## K2ThMg12Ge3S18 in C2
ML-r²SCAN shifted to the HSE06 gap results
c-axis refractive index at 589 nm: 2.3

## Ti7Au in I4/mmm
ML-DFT-r2SCAN results
width of the energy range where the principal components of Re ε differ in sign: 0.00 eV

## AgPb4F10 in C2/m
ML-DFT-r2SCAN results
predicted minimum direct energy gap: 1.0 eV

## Ca7Zn12Ag9PtAu7 in R3m
ML-DFT-r2SCAN results
smallest intraband plasma frequency: 3.9 eV

## Sc3Rh4Cu in R-3m
ML-DFT-r2SCAN results
elastic stiffness C11: 237 GPa

## Mg3SiO5 in R3m
ML-DFT-HSE06 results
below-bandgap Fresnel reflectance: 0.059

## KScO2 in P63/mmc
ML-DFT-HSE06 results
below-bandgap Fresnel reflectance: 0.09

## R-3m Sr3P2O8(0001) on P21/m Zn3Mo2O9(001)
ML-r²SCAN+rVV10 with HSE06 band edges results
E_c(film) - E_c(substrate): 3.3 eV